Estimates, from a fitted model

At 300 K, Zn4Te3O has an ML-estimated band-gap energy of 1.2 eV.
At 300 K, Ca3Ge3Rh4Se6S6 has an ML-estimated band-gap energy of 1.8 eV.
At 300 K, lanthanum orthoantimonate has an ML-estimated thermal conductivity of 0.095 W/(cm K).
At 300 K, V0.97Sb1.9As0.1 has an ML-estimated bulk modulus of 84 GPa.
At 300 K, P3Hg22 has an ML-estimated melting point of 624 K.
At 300 K, IrIn has an ML-estimated formation enthalpy of -0.06 eV/atom.
At 300 K, SrHoAgTe3 has an ML-estimated lowest direct gap of 0.79 eV.
At 300 K, Rb2V2MnO7 (P-421m) has an ML-estimated lattice constant a of 8.63 Å.
At 300 K, MnCuSeF has an ML-estimated workfunction of 5.1 eV.
At 300 K, MnTl2Sb10S18 has an ML-estimated band-gap energy of 0.58 eV.
At 300 K, Cs2SiSb2 has an ML-estimated electron effective mass of 0.57 m0.
At 300 K, TiTe5 has an ML-estimated bulk modulus of 29.5 GPa.
At 300 K, EuVZn has an ML-estimated average atomic volume of 22.3 Å³/atom.
At 300 K, Cs4Bi2Zn has an ML-estimated average atomic volume of 51.9 Å³/atom.
At 300 K, VH3 has an ML-estimated formation enthalpy of -0.13 eV/atom.
At 300 K, GdVS3.2Se0.8 (No. 141) has an ML-estimated band-gap energy of 0.9 eV.